Machine-learning estimates, not calculations

ML-estimated HSE06 predicts that F on the O sublattice immediately neighbouring a single Nb atom replacing Hf in monoclinic HfO2 (remark: shallow levels aren't counted) has a thermodynamic +1/0 level above the valence band of 4.12 eV. estimated HSE06 predicts that an extra K atom between lattice sites next to the Be_i defect in 4H-SiC (remark: shallow levels aren't counted) has an energy of the +3/+1 transition above the valence band top of 1.43 eV. estimated HSE06 predicts that the In-on-Ge substitution and one Mn atom in an interstitial position side by side in rutile GeO2 (remark: shallow levels aren't counted) has a +2/+1 charge-state transition energy above the VBM of 1.57 eV. surrogate HSE06 predicts that the Li_Ga-Be_i complex in beta-Ga2O3 (C2/m) (remark: shallow levels aren't counted) has a ε(+1/0) above the valence band maximum of 0.84 eV. ML-HSE06 gives the Hf_Al-W_Al pair in α-Al2O3 (remark: shallow levels aren't counted) a +1/0 thermodynamic level (from VBM) of 5.59 eV. estimated HSE06 predicts that a nearest-neighbor pair of a H_i interstitial and a Cr atom at an interstitial site in HfZrO4 (Pc) (an ordered alloy) (remark: shallow levels aren't counted) has a E(+4/+3) − E_VBM of 1.92 eV. ML-estimated HSE06 predicts that the Mg_B-Sc_B complex in bulk hexagonal BN (remark: shallow levels aren't counted) has a ε(0/-1) referenced to the valence band edge of 2.37 eV. surrogate HSE06 predicts that a complex of Mg at a Si site and P in place of one Si atom in silicon (remark: shallow levels aren't counted) has a transition level above valence band (0/-1) of 0.32 eV.